Neural-network predictions for real and hypothetical materials:

[ML-r²SCAN+rVV10 with HSE06 band edges] CuPd(110)/LaInO₃(001) stack: φ_Bn = 1.98 eV
[ML-r²SCAN+rVV10 with HSE06 band edges] Ni(111)/SrF₂(111) stack: φ_Bn = 3.50 eV
[ML-r²SCAN+rVV10 with HSE06 band edges] Pt₃Sn(111)/β-gallia-structured Al₂O₃(100) stack: φ_Bn = 3.44 eV
[ML-r²SCAN+rVV10 with HSE06 band edges] Ir(001) on SrMoO4(001) (scheelite structure): φ_Bn = 1.40 eV
[ML-r²SCAN+rVV10 with HSE06 band edges] TiN(001)/tetragonal zirconia-structured ZrO₂(001) stack: φ_Bn = 0.86 eV
[ML-r²SCAN+rVV10 with HSE06 band edges] CoAl(110)/Ti-terminated PbTiO₃(100) stack: φ_Bn = 0.62 eV
[ML-r²SCAN+rVV10 with HSE06 band edges] Ba(110) on CdF2(111) (fluorite structure): φ_Bn = -0.16 eV
[ML-r²SCAN+rVV10 with HSE06 band edges] Al₃Sc(111)/MgTiO₃(10−14) stack: φ_Bn = 0.79 eV
[ML-r²SCAN+rVV10 with HSE06 band edges] Cu(111) on Mg-ended KMgF3(001) (cubic perovskite structure): φ_Bn = 4.87 eV
[ML-r²SCAN+rVV10 with HSE06 band edges] Au(001) on Bi2O3(−101) (bismite structure): φ_Bn = 1.91 eV
[ML-r²SCAN+rVV10 with HSE06 band edges] RuAl(110)/corundum-structured Ga₂O₃(0001) stack: φ_Bn = 1.34 eV
[ML-r²SCAN+rVV10 with HSE06 band edges] Pd(001)/GaN(10−10) stack: φ_Bn = 1.79 eV
[ML-r²SCAN+rVV10 with HSE06 band edges] Au(001)/BaWO₄(001) stack: φ_Bn = 2.79 eV
[ML-r²SCAN+rVV10 with HSE06 band edges] Co(0001)/LaGaO₃(120) stack: φ_Bn = 2.36 eV
[ML-r²SCAN+rVV10 with HSE06 band edges] TiN(001)/Li₂CO₃(001) stack: φ_Bn = 2.00 eV
[ML-r²SCAN+rVV10 with HSE06 band edges] Ba(110)/LaScO₃(001) stack: φ_Bn = 1.33 eV
[ML-r²SCAN+rVV10 with HSE06 band edges] Bi(0001) on SrHfO3(001) (orthorhombic perovskite structure): φ_Bn = 2.53 eV
[ML-r²SCAN+rVV10 with HSE06 band edges] Ag(111)/MgSiN₂(010) stack: φ_Bn = 2.99 eV
[ML-r²SCAN+rVV10 with HSE06 band edges] In(101)/MoO₃(100) stack: φ_Bn = 0.37 eV
[ML-r²SCAN+rVV10 with HSE06 band edges] CuAu(101)/YTaO₄(010) stack: φ_Bn = 1.46 eV
[ML-r²SCAN+rVV10 with HSE06 band edges] Os(0001)/ThO₂(110) stack: φ_Bn = 3.29 eV
[ML-r²SCAN+rVV10 with HSE06 band edges] Rh(001)/polar orthorhombic hafnia-structured ZrO₂(100) stack: φ_Bn = 1.98 eV
[ML-r²SCAN+rVV10 with HSE06 band edges] Sn(100)/Ta₃N₅(011) stack: φ_Bn = 0.00 eV
[ML-r²SCAN+rVV10 with HSE06 band edges] Cu(001)/β-silicon nitride-structured Si₃N₄(10−10) stack: φ_Bn = 3.64 eV